Machine-learning estimates, not calculations

the NaTaO3(120) (orthorhombic perovskite type)/CuPd(110) interface was studied in surrogate r2SCAN+rVV10 (remark: this method failed a lab check: a work of adhesion's change between two substrates), where its work of separation equals 0.78 J/m². Pnma IrSi(011) on top of P6_3/mmc Ti(0001) was studied in surrogate r2SCAN+rVV10, where its work of separation equals 4.69 J/m². Within surrogate r2SCAN+rVV10, P6_3/mmc Ru(10-10) on top of Pm-3n Mo3Ga(110) is found to have a work of separation of 5.46 J/m². Within surrogate r2SCAN+rVV10, Pm-3m CsCl(110) on top of P-3m1 CaMg2N2(10-11) is found to have a work of separation of 0.37 J/m². Within surrogate r2SCAN+rVV10, Fm-3m TiN(100) on top of I4_1md TaAs(001) is found to have a work of separation of 2.88 J/m². Within surrogate r2SCAN+rVV10, Im-3m Li(111) on top of R-3c NaNO3(0001) (remark: this method failed a lab check: work of separation) is found to have a work of separation of 2.29 J/m². Within surrogate r2SCAN+rVV10, I4/mcm Ni2B(101) on Fm-3m Li2Te(111) (remark: this method failed a lab check: work of separation) is found to have a work of separation of 1.21 J/m². the V-terminated V3Si(001) (A15 type)/Cu(001) interface was studied in surrogate r2SCAN+rVV10 (remark: this method has passed no lab check, and failed one on pairs that react), where its work of separation equals 3.73 J/m². Pnma BiCuS2(001) on top of Pa-3 PtP2(100) was studied in surrogate r2SCAN+rVV10, where its work of separation equals 0.87 J/m². P6_222 TaGe2(10-11) on top of F-43m BN(100) was studied in surrogate r2SCAN+rVV10 (remark: this method failed a lab check: work of separation), where its work of separation equals 2.64 J/m². Fm-3m TaN(100) on top of Fm-3m ThSe(100) was studied in surrogate r2SCAN+rVV10, where its work of separation equals 1.33 J/m². Within surrogate r2SCAN+rVV10, Fm-3m NiSi2(111) on top of Fm-3m Na2S(111) (remark: this method failed a lab check: work of separation) is found to have a work of separation of 0.39 J/m². Within surrogate r2SCAN+rVV10, Fm-3m Ca(111) on F-43m BeS(100) (remark: this method failed a lab check: work of separation) is found to have a work of separation of 1.37 J/m². Within surrogate r2SCAN+rVV10, Fd-3m MgAl2O4(100) on top of P4/nmm LaCuOS(001) is found to have a work of separation of 1.81 J/m². Pnma SrY2O4(001) on top of P2_1/c XeF4(10-2) was studied in surrogate r2SCAN+rVV10, where its work of separation equals 1.44 J/m². Within surrogate r2SCAN+rVV10, the Mo2N(100) (anti-anatase type)/Tl(0001) interface (remark: this method has passed no lab check, and failed one on pairs that react) is found to have a work of separation of 1.63 J/m². Within surrogate r2SCAN+rVV10, the WSi2(001) (molybdenum disilicide type)/Al(111) interface (remark: this method has passed no lab check, and failed one on pairs that react) is found to have a work of separation of 2.51 J/m². Im-3m V(110) on top of P6_3/mmc Ti(10-11) was studied in surrogate r2SCAN+rVV10, where its work of separation equals 4.57 J/m². Im-3m Cr(100) on top of C2/m BaBiO3(111) was studied in surrogate r2SCAN+rVV10 (remark: this method failed a lab check: work of separation), where its work of separation equals 2.95 J/m². Pnnm CaCl2(010) on Pa-3 PtAs2(110) was studied in surrogate r2SCAN+rVV10, where its work of separation equals 0.69 J/m². I4_1/amd Zr9S2(001) on top of Fddd InOF(011) was studied in surrogate r2SCAN+rVV10 (remark: this method failed a lab check: work of separation), where its work of separation equals 3.81 J/m². Within surrogate r2SCAN+rVV10, P6_3/mmc ScTe(10-10) on top of P4/mbm YB4(100) is found to have a work of separation of 1.06 J/m². Within surrogate r2SCAN+rVV10, Fm-3m La(111) on Fd-3m LaMg2(100) is found to have a work of separation of 1.73 J/m². Pm-3m AuZn(100) on P63/mmc Ti2AlC(0001) was studied in surrogate r2SCAN+rVV10, where its work of separation equals 3.77 J/m². P-43m Cu3TaTe4(100) on top of Pnma SrHfO3(010) was studied in surrogate r2SCAN+rVV10, where its work of separation equals 0.9 J/m². Pnma YF3(010) on top of Fm-3m NaF(100) was studied in surrogate r2SCAN+rVV10, where its work of separation equals 0.45 J/m². I4_1/amd Zr9S2(101) on top of Pnma Sn2S3(001) was studied in surrogate r2SCAN+rVV10 (remark: this method failed a lab check: work of separation), where its work of separation equals 3.66 J/m². Within surrogate r2SCAN+rVV10, Fm-3m LaH2(111) on top of P6_3/mmc Ti2GaN(0001) is found to have a work of separation of 2.24 J/m². Within surrogate r2SCAN+rVV10, Fm-3m Rh(100) on top of P4_2/nmc Nb4O5(101) is found to have a work of separation of 2.95 J/m². P-3m1 Tm2O2S(0001) on top of R-3m Bi2Te2Se(0001) was studied in surrogate r2SCAN+rVV10, where its work of separation equals 0.31 J/m². Fm-3m Rb2S(110) on top of R-3c LaAlO3(01-12) was studied in surrogate r2SCAN+rVV10, where its work of separation equals 1.03 J/m². Within surrogate r2SCAN+rVV10, Pnma Ru2Si(001) on top of P6_3/mmc Ti(10-10) is found to have a work of separation of 5.47 J/m².